Estimates, from a fitted model

# ML-estimated atomic volume Ω [Å³ per atom]; ML-estimated polycrystalline bulk modulus [GPa]; ML-estimated highest zone-centre phonon frequency [cm^-1]; ML-estimated Debye temperature [K]; ML-estimated Young's modulus [GPa]
lithium mercury arsenide (LiHgAs): 20.2 52 254 213 65
V5Zn2P6O24: 11.19 115 1182 562 160
Ba4LiAs3O12: 15.47 72 899 338 90
Rb2Li2GeO4: 15.03 47.7 800 325 58
CrVCO6: 12.56 50.1 1554 450 80
TeH2NaF5: 13.31 21.5 1669 238 27
C7F4Se: 13.53 10.6 1914 203 12
copper nickel oxide (CuNiO3): 9.47 143 629 460 160
cubic YbCoMo intermetallic (space group Fd-3m): 16.99 127 261 229 110
Pr3SiN3O2: 14.54 132 928 381 160
Ti2Al0.9B0.1C0.408N0.392: 13.55 150 689 695 280
Sm3Si3O10F: 12.79 139 1049 482 150
YbBiRh intermetallic: 21.9 102 185 177 90
MnPTi4Na5NO3: 14.56 81 637 418 120
SbH10C2S2I4N: 18.35 9.8 2769 153 13
Cs6NaCr4InSe11: 31.2 24.1 308 159 31
triclinic gadolinium chromium oxide (Gd2Cr4O15) (space group P-1): 14.53 52 979 321 61
AgCr3As2S2: 17.27 78 377 260 90
potassium erbium chloride (K3Er2Cl9): 29.2 18.9 289 190 24
Ba6Pb3O11F2: 17.70 84 584 262 90
TiBiH5C6Cl4O2: 16.30 12.7 3168 199 18
KEu2Ir4O10F: 12.59 170 711 326 150
titanium zirconium telluride (Ti0.3Zr0.7Te2): 28.7 28.8 250 185 47
potassium lanthanum ruthenium bromide (KLa6RuBr12): 34.5 21.6 240 153 26
TlH2C6F3O: 12.65 12.4 3132 191 15
SI4: 39.7 9.8 350 101 14
Ba3Cr3As4O16: 14.55 67 916 351 90
Tl2W3Ge15O15: 17.38 48.7 736 283 73
Ba3YCd2O9: 15.99 95 724 320 100
KSi4S3N2H4Br: 19.17 14.7 2200 243 24
sodium manganese vanadium oxide (NaMnV3O9): 13.44 65 943 406 76
orthorhombic potassium holmium zinc sulfide (KHoZnS3) (space group Cmcm): 24.2 36.2 336 252 55